Surrogate-model predictions

Within estimated HSE06, F substituting for O next to an extra, interstitial C atom in α-quartz SiO2 is found to have a E_B (neutral) of 3.51 eV.